{"formula": "MgSe", "sg": "Fm-3m", "case": "Fe_Mg center", "xc": "ML-r²SCAN with HSE06 band edges", "remark": "further charges may be stable", "(−1/0) acceptor level above the valence band [eV]": 2.56}
{"formula": "Hf2ZrVGe2", "sg": "P-421c", "xc": "ML-r²SCAN", "predicted energy gap [eV]": 0.00}
{"formula": "Tl3AgHf4O14", "sg": "R-3m", "case": "neutral V_O center, O-rich chemical potentials", "xc": "ML-r²SCAN", "E_f [eV]": 0.43}
{"formula": "a-Al2O3 covered by La3Co", "xc": "ML-r²SCAN", "remark": "a learned potential made the glass; this method failed a lab check", "Φm,eff [eV]": 3.35}
{"formula": "Ba2GaTeS5", "sg": "Cmc21", "xc": "ML-HSE", "predicted energy gap [eV]": 0.00}
{"formula": "Ge/In0.375Ga0.625As0.5625P0.4375 heterojunction, strained to GaAs (001)", "xc": "ML-HSE06+SOC", "remark": "this method failed a lab check", "ΔEc (In0.375Ga0.625As0.5625P0.4375 relative to Ge) [eV]": -0.05}
{"formula": "Mn2Cu5Se4S3", "sg": "Immm", "xc": "ML-r²SCAN+rVV10", "E_f [eV/atom]": -0.40}
{"formula": "Pt5Ga3 contact on AlN(10-10)", "xc": "ML-r²SCAN with HSE06 band edges", "remark": "this method failed a lab check", "n-SBH [eV]": 2.96}
{"formula": "amorphous Al0.66Ca0.17Si0.17OxNy (N/(N+O) = 0.24)", "xc": "ML-r²SCAN", "remark": "a learned potential made the glass", "ε(0)": 9.3}
{"formula": "NaBePO4", "sg": "I-4", "xc": "ML-HSE", "remark": "without LO-TO splitting", "highest Γ-point phonon frequency [cm^-1]": 1127}
{"formula": "ZrCu5 contact on Si(111)", "xc": "ML-r²SCAN", "interface energy per unit area [J/m^2]": 0.29}
{"formula": "Ag2SbBS4", "sg": "Pmn21", "xc": "ML-HSE", "predicted energy gap [eV]": 1.89}
{"formula": "Ga2O3(01-12) (R-3c) on a LaVO4(001) (P21/c) substrate", "xc": "ML-r²SCAN+rVV10", "remark": "this method failed a lab check", "work of separation per unit area [J/m^2]": 1.31}
{"formula": "GeSi(11-23)", "sg": "R-3m", "xc": "ML-r²SCAN", "surface energy per unit area [J/m^2]": 1.36}
{"formula": "amorphous Si77Mg19Fe4 oxide", "xc": "ML-r²SCAN", "remark": "a learned potential made the glass", "ε(0)": 5.01}
{"formula": "C30H36S4", "sg": "I4/m", "xc": "ML-r²SCAN", "r2SCAN high-frequency relative permittivity": 2.95}
{"formula": "K2BaV4O12", "sg": "P21", "xc": "ML-HSE06, on the structure from r²SCAN", "electronic contribution to the relative permittivity at the HSE06 level": 2.99}
{"formula": "Sn contact on O-terminated diamond(111)", "xc": "ML-r²SCAN with HSE06 band edges", "remark": "this method failed a lab check", "n-SBH [eV]": 4.29}
{"formula": "double-layer InBi2Te4Cl", "xc": "ML-r²SCAN+rVV10", "remark": "this method failed a lab check", "separation energy per unit area [J/m^2]": 0.286}
{"formula": "CrSiTeO8", "sg": "C2221", "xc": "ML-r²SCAN", "predicted energy gap [eV]": 2.45}
{"formula": "BaCaGeO4", "sg": "P21/c", "xc": "ML-r²SCAN", "total (electronic + ionic) dielectric constant": 13.8}
{"formula": "WFeB(210)", "sg": "Pnma", "xc": "ML-r²SCAN", "electron work function [eV]": 4.86}
{"formula": "YP5", "sg": "P21/m", "case": "Si_P center", "xc": "ML-DD-RSH-CAM", "remark": "further charges may be stable", "(−1/0) acceptor level above the valence band [eV]": 0.19}
{"formula": "interface between TiAl(101) and Si-terminated RuSi(111) (caesium chloride structure)", "xc": "ML-r²SCAN+rVV10", "remark": "this method failed a lab check", "interface separation energy [J/m^2]": 3.46}